These calculated values have been blurred a little, so none is exact.

The transition level ε(−1/0) measured down from the CBM that approximate HSE06 assigns to a vacancy of O next to a vacancy of O in cubic Y2O3 (Ia-3) is about 0.7 eV.
As for a H interstitial defect next to Sn on the Si site in low quartz (SiO₂), the transition level ε(−1/0) measured down from the CBM with approximate HSE06 comes out at 3.3 eV.
If you need the transition level ε(+2/+3) measured down from the CBM for C on O's site next to Ga on Zr's site in monoclinic ZrO2 (P21/c), approximate HSE06 gives 2.42 eV.
The table lists the approximate HSE06 transition level ε(−1/0) measured down from the CBM for Hf on Al's site next to Hf on Al's site in alpha-Al2O3 (R-3c) as 0.90 eV.
For Li on the Ga site in GaN, the transition level ε(0/+1) measured down from the CBM expected from approximate HSE06 is 3.03 eV.
According to approximate HSE06, the transition level ε(−1/0) measured down from the CBM for Be on In's site in bixbyite In2O3 (Ia-3) equals about 1.47 eV.
For the transition level ε(+1/+2) measured down from the CBM of Ti on the Al site next to S on the N site in AlN, approximate HSE06 yields about 2.3 eV.
Modelling a H interstitial defect next to Hf on the Al site in theta-Al₂O₃ with approximate HSE06, one finds that the transition level ε(−1/0) measured down from the CBM is about 0.03 eV.
For Y on the Zr site next to Cl on the O site in monoclinic ZrO₂ (remark: the host may rearrange around Cl_O–Y_Zr(+2)), the approximate HSE06 transition level ε(0/+2) measured down from the CBM is about 4.6 eV.
The approximate HSE06 prediction for the transition level ε(−2/0) measured down from the CBM of Be on B's site next to C on B's site in BN (F-43m) is 0.5 eV.
The approximate HSE06 result for the transition level ε(+3/+4) measured down from the CBM of W on In's site next to Zr on In's site in bixbyite In2O3 (Ia-3) is -0.2 eV.
